Estimates, from a fitted model

For each compound: ML-estimated static dielectric constant ε(0); ML-estimated thermal conductivity λ [W/(cm K)]; ML-estimated melting point [kelvin]
BiTiNbO6: 85 0.015 1500
CoSc2O4: 13.2 0.068 2400
Ba2Y5F19: 9.4 0.022 1300
AgCO: 8.0 0.016 850
K4RbSn2SbO6: 9.3 0.010 1100
triclinic CaBi6As4O20 (P-1): 27.4 0.015 1200
cubic KAgMoO4 (Fd-3m): 7.4 0.010 1000
MgH12SeO9: 5.3 0.013 530